# ML estimates (not simulated directly)

With ML-r2SCAN, we obtain for intermetallic MgZn$_2$Pd$_3$ (Immm) a resistivity times mean free path of 11.9 ×10⁻¹⁶ Ω m². Calculations on the lithium nickel niobium nitride Li$_3$Ni$_2$NbN$_4$ (Pnnm) with ML-r2SCAN + spin-orbit coupling yield a valence spin splitting coefficient α of 0.0000 eV Å. Calculations on the tin copper fluoride SnCu$_2$F$_6$ (P4$_2$/mnm) with ML-HSE06 yield a density of 4.74 g/cm³. Calculations on BaSiN$_2$ (P2$_1$/c) with ML-HSE06 yield an electronic polarisability of 8.2 Å³ per formula unit. With ML-r2SCAN+rVV10 with HSE06 band edges, we obtain for a Ta$_{Be}$ center in cadmium beryllium telluride CdBeTe$_2$ (I-42d) (at the defect's most favorable μ limit) (remark: further charges may be stable) a formation energy with Fermi level at valence band top (charge 0) of 2.31 eV. With ML-r2SCAN, we obtain for IrNiPt2 (P4/mmm) a daylight through a 10 nm film of 13.5 %. With ML-r2SCAN, we obtain for SbRhTiO$_6$ (P312) a vibrational free energy (50 K) of 75.1 meV/atom. Calculations on C$_4$H$_3$N$_2$O$_3$AsZn (P2$_1$/c) with ML-HSE06 yield a predicted band gap with spin-orbit coupling of 4.34 eV.